Estimates for ideal, clean interfaces

[ML-predicted r²SCAN+rVV10] ZrSi(111)/cubic ZnS(100) interface (remark: this method failed a lab check: work of separation): separation work = 1.04 J/m2